{"formula": "MgVNi3C2O10", "sg": "I-42d, tetragonal", "case": "Sn-for-C substitution (Sn(C))", "xc": "ML-DD-RSH-CAM", "remark": "further charges may be stable", "ε(+/0) − E_v [eV]": 1.72}
{"formula": "K6Mg3GeO8", "sg": "I-4m2, tetragonal", "case": "O self-interstitial (O(i))", "xc": "ML-r²SCAN with HSE06 band edges", "remark": "further charges may be stable", "ε(+/0) − E_v [eV]": 0.61}
{"formula": "X1-yttrium orthosilicate", "case": "Zr-for-Y substitution (ZrY)", "xc": "ML-r²SCAN with HSE06 band edges", "remark": "further charges may be stable", "ε(+/0) − E_v [eV]": 5.24}
{"formula": "ordered In0.5Ga0.5P", "sg": "I-42d, tetragonal", "case": "Si-for-Ga substitution (SiGa)", "xc": "ML-HSE06", "remark": "further charges may be stable", "ε(+/0) − E_v [eV]": 1.93}
{"formula": "ordered Cd0.2Zn0.8O", "sg": "I-4m2, tetragonal", "case": "In-for-Zn substitution (InZn)", "xc": "ML-HSE06", "remark": "further charges may be stable", "ε(+/0) − E_v [eV]": 1.85}
{"formula": "BaAlF5", "sg": "P21/c", "case": "Y on Ba's site", "xc": "ML-HSE06", "remark": "further charges may be stable", "ε(+/0) − E_v [eV]": 8.53}
{"formula": "RbEu(SO4)2", "sg": "C2/c", "case": "O vacancy", "xc": "ML-r²SCAN with HSE06 band edges", "remark": "further charges may be stable", "ε(+/0) − E_v [eV]": 1.26}
{"formula": "LaGaPoO6", "sg": "P-31c, trigonal", "case": "N-for-O substitution (NO)", "xc": "ML-r²SCAN with HSE06 band edges", "remark": "further charges may be stable", "ε(+/0) − E_v [eV]": 1.93}